Formula & Method & Interfacial energy γ [J/m^2] \\
\hline
YPt₂ on top of F-terminated diamond(111) & ML-r²SCAN & -4.42 \\
PtSi on top of GaN(10-10) & ML-r²SCAN & 1.01 \\
PtSn₂ on top of CdS(10-10) & ML-r²SCAN & 0.72 \\
VPt₂ on top of GaAs(001) & ML-r²SCAN & 0.90 \\